Compound, Space group, System, Functional, Remark, Result
non-crystalline As23S39Se38, -, -, ML-r2SCAN+rVV10, a learned potential made the glass, mass density (ρ) 3.5 g/cc
Zr3Ti2CN, C2/m, -, ML-DFT-r2SCAN, -, plasma energy 2.8 eV
K2Li2PaS4, C2/m, Li_S defect, ML-r2SCAN with HSE06 band edges, further charges may be stable, E(0/−) - E_VBM 2.2 eV
amorphous Sb68La32 oxynitride with 37% N, -, -, an ML model of a learned potential, -, mass density (ρ) 5.4 g/cc
interface of PbTiO3 with AgNbO3 on a (001) NdScO3 substrate, -, -, an ML model of a dielectric-dependent hybrid with spin–orbit coupling, this method failed a lab check, Ev(PbTiO3) - Ev(AgNbO3) 0.3 eV
CoPd6Cu, Fm-3m, -, ML-DFT-r2SCAN, -, formation energy per atom 0.0 eV atom⁻¹
Ir(111) in contact with SrF2(111), -, -, ML-r2SCAN+rVV10 with HSE06 band edges, -, electron Schottky barrier 4.3 eV
WSb2O6, P63/mmc, (11-28) slab, ML-DFT-r2SCAN, -, surface energy σ 0.3 J m⁻²
AlMg3, I4/mmm, -, "ML-r2SCAN, quasi-harmonic to first order", -, average linear CTE at 300 K (r2SCAN) 20 ppm/°C
interface of Ge with Hg0.125Zn0.875S0.0625Se0.9375 on a (001) GaAs substrate, -, -, ML-HSE06 with spin–orbit coupling, this method failed a lab check, Ec(Hg0.125Zn0.875S0.0625Se0.9375) - Ec(Ge) -0.1 eV
Sn3As4, Pnma, -, ML-DFT-HSE06, -, predicted energy band gap 0.6 eV
PbCd(CO3)2, R-3, -, ML-DFT-r2SCAN, -, formation energy per atom -1.5 eV atom⁻¹
orthorhombic ZnGeN2(010) with a hexagonal BN(0001) overlayer, -, -, ML-r2SCAN+rVV10 with HSE06 band edges, -, Ev(BN) - Ev(ZnGeN2) 0.2 eV
ScZrAuZn, Pmm2, (001) slab, ML-DFT-r2SCAN, -, work function Φ 3.6 eV
C9H7NOS2, P21/m, -, ML-DFT-r2SCAN, -, "lattice contribution to the thermal conductivity at 300 K (directional average, single isotope per element, r2SCAN + BTE) 1.5 W/m-K"
CaLa3, Pm-3m, (100) slab, ML-DFT-r2SCAN, -, surface energy σ 0.7 J m⁻²
Ge(001) covered by MgIr2, -, -, ML-DFT-r2SCAN, -, energy per unit interface area 0.4 J m⁻²
β-Al0.5In0.5GaO3/β-Al1.25Ga0.75O3 on β-Ga2O3(−201), -, -, an ML model of a dielectric-dependent hybrid with spin–orbit coupling, this method failed a lab check, Ev(β-Al0.5In0.5GaO3) - Ev(β-Al1.25Ga0.75O3) 0.7 eV
C12H12ClFN2O3, P-1, -, ML-DFT-HSE06, -, predicted energy band gap 3.8 eV
diniobium carbide, Cmce, -, ML-DFT-r2SCAN, -, predicted energy band gap 0.0 eV
Ir4Ge5, P21/m, (001) slab, ML-r2SCAN+rVV10, -, surface energy σ 1.8 J m⁻²
Co2MnV3(TeO4)6, P1, -, ML-r2SCAN+U, -, formation energy per atom -1.6 eV atom⁻¹
TaTiAl2V2Zn2, P-4m2, (001) surface, ML-DFT-r2SCAN, -, surface energy σ 2.0 J m⁻²
Ba2CuPdGe, P4/nmm, -, ML-DFT-r2SCAN, -, K0 32 GPa